Task: estimate the ML-r2SCAN+rVV10 result for a film of cubic BaF2(110) on tetragonal Zr3GeO8(101) (remark: this method failed a lab check).
Answer: work of separation 1.15 J/m²

Q: What does ML-HSE06 with spin–orbit coupling give for the interface of Zn0.875Cd0.125Se0.1875Te0.8125 with AlAsSb (Sb fraction 0.8125) grown on InAs(001) (remark: this method failed a lab check)?
A: The electron barrier from the first layer into the second is 0.17 eV.

Task: estimate the ML-r2SCAN result for C2MgV4Zn [P-6m2].
Answer: bulk modulus 146 GPa

Task: estimate the ML-r2SCAN result for F4Rb2Sr [P2_1/c].
Answer: bulk modulus 32.7 GPa

Q: What does ML-r2SCAN give for FO3ThY [R-3m]?
A: The bulk modulus is 166 GPa.

Q: What does ML-r2SCAN give for H in Ta at 700 K?
A: The free energy of segregation to grain boundaries is -0.60 eV.

Task: estimate the ML model of the study of adsorption in HSE06 (starting from r2SCAN's structures) result for a (110) slab of CoGa6Gd [P4/mmm].
Answer: adsorption energy of H by HSE06 -0.45 eV

Q: What does ML-r2SCAN+rVV10 give for BL ZrTe (SG #194) (remark: this method failed a lab check)?
A: The work of separation is 0.493 J/m².

Q: What does ML-r2SCAN with HSE06 band edges give for S on As's site in AlAs [F-43m] (remark: further charges may be stable)?
A: The transition level above valence band (+1/0) is 2.02 eV.

Q: What does ML-r2SCAN give for a (110) slab of FLiN8Si4Sr4 [P4nc]?
A: The surface energy is 1.45 J/m².

Task: estimate the ML-HSE06 result for MgSiYON glass (18.4 at.% Mg, 13 at.% Si, 10.5 at.% Y, 54 at.% O and 4.1 at.% N) (remark: a learned potential made the glass).
Answer: predicted gap with tail states 4.64 eV

Q: What does ML-HSE06 give for Si on Ga's site in InGaP2 [P-4m2] (remark: further charges may be stable)?
A: The transition level above valence band (+1/0) is 1.77 eV.

Task: estimate the ML-r2SCAN+rVV10 on a learned potential's paths result for Cd migration by the vacancy mechanism in Cd3TeO5 [P21] (charge: -1, path: the easiest).
Answer: migration barrier 0.73 eV

Task: estimate the ML-HSE06 result for an O dopant on a N site in Cd3H30C11Br10N6 [P6_3/m] (remark: further charges may be stable).
Answer: transition level above valence band (0/-1) 3.04 eV

Task: estimate the ML-r2SCAN result for Hf2Ta2B4MoW [Amm2].
Answer: formation energy -0.73 eV per atom

Task: estimate the ML-HSE06 result for a P dopant on a C site in B13C2Li [Imma] (remark: further charges may be stable).
Answer: transition level above valence band (+1/0) 1.34 eV

Q: What does ML-r2SCAN with HSE06 band edges give for As on S's site in LaCuOS [P4/nmm] (remark: further charges may be stable)?
A: The transition level above valence band (0/-1) is 0.76 eV.

Task: estimate the ML-r2SCAN+U result for Ba3O33Rb3U10 [P422].
Answer: formation energy -3.32 eV per atom

Q: What does ML-r2SCAN give for a (110) slab of Ag2BaLa [Pmn2_1]?
A: The work function is 2.55 eV.

Task: estimate the ML-r2SCAN result for Ni6O8Zr [P2_1].
Answer: predicted band gap 2.14 eV

Task: estimate the ML-HSE06 result for O56ScY15Zr16 [R-3m].
Answer: predicted band gap 4.58 eV

Q: What does ML-r2SCAN+U give for NiGe2O5 [P1]?
A: The predicted band gap is 2.50 eV.

Task: estimate the ML-r2SCAN result for amorphous Sc69Sr21Ta10 oxide (remark: a learned potential made the glass).
Answer: formation energy -3.38 eV/atom

Task: estimate the ML-r2SCANh result for CsO6TaU [Cc].
Answer: electronic permittivity 3.91

Task: estimate the ML-HSE06 result for Ni12H22CaO14 [C2].
Answer: electronic permittivity 3.62

Task: estimate the ML-r2SCAN with HSE06 band edges result for a N-on-Sr antisite defect in N6PuSr3Y2 [C2/m] (remark: further charges may be stable).
Answer: transition level above valence band (+1/0) 0.73 eV

Q: What does ML-HSE06 with spin–orbit coupling give for the interface of SiGe (Ge fraction 0.9375) with SiGe (Ge fraction 0.21875) grown on Si(001) (remark: this method failed a lab check)?
A: The hole barrier from the first layer into the second is 0.76 eV.

Task: estimate the ML-r2SCAN result for Hf9Zr3Ga4N16 [P4/nmm] (remark: without LO-TO splitting).
Answer: highest zone-center phonon 704 cm⁻¹

Q: What does ML-PBEsol give for FeGaK4 [I422]?
A: The bulk modulus is 9.6 GPa.

Task: estimate the ML-r2SCAN+rVV10 with HSE06 band edges result for the Ti3C2Cl2/monolayer MoSe2 contact (remark: this method failed a lab check).
Answer: electron barrier 0.82 eV

Task: estimate the ML-r2SCAN result for a (2-1-12) slab of Bi7GeO48Ru16 [P-31m].
Answer: surface energy 0.95 J/m²

Task: estimate the ML-HSE06 with spin–orbit coupling result for the interface of InSb with Al0.625Ga0.375As0.75P0.25 grown on GaSb(001) (remark: this method failed a lab check).
Answer: electron barrier from the first layer into the second -0.10 eV